Machine-learning estimates, not calculations

We ran surrogate r²SCAN+rVV10 on a fcc Ni(100)/tetragonal SnO(001) stack (remark: this method failed a lab check: work of separation) and found that its W_sep is 2 J/m^2.

When an orthorhombic Mo2C(010)/hexagonal SrAg5(11-21) stack is calculated with surrogate r²SCAN+rVV10, the W_sep is 2.6 J/m^2.

When a cubic Ag2O(100)/tetragonal NiF2(100) stack is calculated with surrogate r²SCAN+rVV10, the W_sep is 1.2 J/m^2.

We ran surrogate r²SCAN+rVV10 on a monoclinic Nb2Se3(10-1)/orthorhombic CaCl2(100) stack (remark: this method failed a lab check: work of separation) and found that its W_sep is 0.2 J/m^2.